* silver metagermanate [Cmc21], Be(i) center: an ML model of the study of a defect (r²SCAN, against HSE06's band edges) (remark: further charges may be stable) defect's formation energy in mid-gap, under the growth that favours it 1.83 eV
* GaCuSeS [I212121], F(S) center, Δμ at the growth limit of lowest defect ΔHf: ML-r²SCAN with HSE06 band edges (remark: further charges may be stable) formation energy with Fermi level in mid gap 1.56 eV
* C18H17ClO2S [P-1], N(i) center: an ML model of the study of a defect (r²SCAN, against HSE06's band edges) (remark: further charges may be stable) defect's formation energy in mid-gap, under the growth that favours it 3.13 eV
* ordered Sn0.5Ge0.5O2 [I41md], substitutional holmium impurity at the tin site, in the growth regime where the defect forms most readily: ML-r²SCAN with HSE06 band edges (remark: further charges may be stable) formation energy with Fermi level in mid gap 2.63 eV
* InCuSiSe4 [I-4], N(Se) center: an ML model of the study of a defect (r²SCAN, against HSE06's band edges, with one trapped carrier's self-interaction removed) (remark: further charges may be stable) defect's formation energy in mid-gap, under the growth that favours it 2.76 eV
* SrSnSe2 [Pmn21], Ru on Sn's site, in the growth that favours it most: ML-r²SCAN+rVV10 with HSE06 band edges (remark: further charges may be stable) formation energy with Fermi level in mid gap 1.71 eV
* ordered Ca3Mg1.5Zn1.5S2O4 [P-43m], Mg(Zn) center, Δμ at the growth limit of lowest defect ΔHf: ML-r²SCAN with HSE06 band edges (remark: further charges may be stable) formation energy with Fermi level in mid gap 0.11 eV
* Ca3WN4 [Pmn21], Ni on Ca's site, in the growth that favours it most: ML-r²SCAN with HSE06 band edges (remark: further charges may be stable) formation energy with Fermi level in mid gap 2.45 eV
* Ca3HfZr2N6 [C2/m], Pd on Zr's site, in the growth that favours it most: ML-r²SCAN with HSE06 band edges (remark: further charges may be stable) formation energy with Fermi level in mid gap 3.97 eV
* calcium zirconium oxide Ca2Zr7O16 [R-3], Ca(Zr) center, Δμ at the growth limit of lowest defect ΔHf: ML-r²SCAN with HSE06 band edges (remark: further charges may be stable) formation energy with Fermi level in mid gap 0.19 eV
* wurtz-stannite HgCu2SiS4, Ga(Si) center, Δμ at the growth limit of lowest defect ΔHf: ML-r²SCAN with HSE06 band edges (remark: further charges may be stable) formation energy with Fermi level in mid gap 0.29 eV
* CdZnS2 [P-4m2], F on S's site: an ML model of the study of a defect (r²SCAN, against HSE06's band edges) (remark: further charges may be stable) defect's formation energy in mid-gap, under the growth that favours it 0.65 eV
* magnesium telluride [P63/mmc], Ag(Mg) center: an ML model of the study of a defect (r²SCAN+rVV10, against HSE06's band edges, with one trapped carrier's self-interaction removed) (remark: further charges may be stable) defect's formation energy in mid-gap, under the growth that favours it 0.46 eV
* Ag2HgGeTe2S2 [C2], As on Ge's site, in the growth that favours it most: ML-r²SCAN+rVV10 with HSE06 band edges (remark: further charges may be stable) formation energy with Fermi level in mid gap 0.71 eV
* Ba3CaSi2 [Ibam], Ga on Ca's site, in the growth that favours it most: ML-r²SCAN with HSE06 band edges (remark: further charges may be stable) formation energy with Fermi level in mid gap 0.69 eV
* BeAg2SiS4 [I-4], Li(Be) center, Δμ at the growth limit of lowest defect ΔHf: ML-r²SCAN with HSE06 band edges (remark: further charges may be stable) formation energy with Fermi level in mid gap -0.34 eV
* RbZn2HP2O8 [P-1], Al(Zn) center, Δμ at the growth limit of lowest defect ΔHf: ML-r²SCAN with HSE06 band edges (remark: further charges may be stable) formation energy with Fermi level in mid gap 0.55 eV
* yttrium gadolinium nitride YGdN2 [P4/nmm], Mg(Gd) center, Δμ at the growth limit of lowest defect ΔHf: ML-r²SCAN with HSE06 band edges (remark: further charges may be stable) formation energy with Fermi level in mid gap 1.66 eV
* RhCsP2S7 [C2], Rh(Cs) center, Δμ at the growth limit of lowest defect ΔHf: ML-r²SCAN+rVV10 with HSE06 band edges (remark: further charges may be stable) formation energy with Fermi level in mid gap 2.08 eV
* Cs2SnO2 [P-1], Tm on Cs's site, in the growth that favours it most: ML-r²SCAN with HSE06 band edges (remark: further charges may be stable) formation energy with Fermi level in mid gap 2.96 eV
* Sr2GeO4 [Pnma], interstitial Be: an ML model of the study of a defect (r²SCAN, against HSE06's band edges) (remark: further charges may be stable) defect's formation energy in mid-gap, under the growth that favours it 0.90 eV
* GaAs [F-43m], Os on Ga's site: an ML model of the study of a defect (r²SCAN, against HSE06's band edges) (remark: further charges may be stable) defect's formation energy in mid-gap, under the growth that favours it 2.53 eV
* Na2HfSi2O7 [P-1], Sb on Si's site, in the growth that favours it most: ML-r²SCAN with HSE06 band edges (remark: further charges may be stable) formation energy with Fermi level in mid gap 1.57 eV
* Ca3MgO4 [Cmmm], Pb on Ca's site, in the growth that favours it most: ML-r²SCAN with HSE06 band edges (remark: further charges may be stable) formation energy with Fermi level in mid gap 1.16 eV